ML estimates for known or invented materials (not first-principles results)

We ran ML-r²SCAN on amorphous germanium aluminum indium oxide (Ge₀.₄₆Al₀.₃₃In₀.₂₁O₁.₇₃) (remark: a learned potential made the glass) and found that its zero-frequency dielectric constant is 9.7.
When amorphous tin zinc hafnium indium oxide (Sn₀.₄₈Zn₀.₃₁Hf₀.₁₅In₀.₀₆O₁.₆₆) is calculated with ML-r²SCAN (remark: a learned potential made the glass), the zero-frequency dielectric constant is 15.5.
We ran ML-r²SCAN on amorphous aluminum gallium zinc oxide (Al₀.₅₂Ga₀.₄₁Zn₀.₀₇O₁.₄₆₅) (remark: a learned potential made the glass) and found that its zero-frequency dielectric constant is 9.9.
When amorphous Hf43Lu22La20Al15 oxide is calculated with ML-r²SCAN (remark: a learned potential made the glass), the zero-frequency dielectric constant is 17.9.